# Output of a DFT surrogate for possibly hypothetical materials (not first-principles results)

Within ML-HSE, triclinic BiSbMoH12C6O14 [P-1] is found to have a predicted lowest direct bandgap of 3.22 eV.
Within ML-r2SCAN0, tetragonal sodium tetrahydroaluminate [P4_2/n] is found to have a predicted lowest direct bandgap of 7.66 eV.
Within ML-r2SCAN+rVV10, orthorhombic TlNaCs2P2 [Ibam] is found to have a predicted lowest direct bandgap of 1.13 eV.
Within ML-HSE, Cd3Al6SiP4Se8 [P4] is found to have a predicted lowest direct bandgap of 2.58 eV.
orthorhombic Hg3Zn2Mg4Te6S3 [Cmc2_1] was studied in ML-HSE, where its predicted lowest direct bandgap equals 1.62 eV.
Within ML-r2SCAN+U, monoclinic PdNiO3 [C2/c] is found to have a predicted lowest direct bandgap of 0.95 eV.
Within ML-r2SCAN+U, monoclinic MnSrGeO5 [P2/c] is found to have a predicted lowest direct bandgap of 1.91 eV.
orthorhombic Zn2MgBaF8 [Cmmm] was studied in ML-HSE, where its predicted lowest direct bandgap equals 7.13 eV.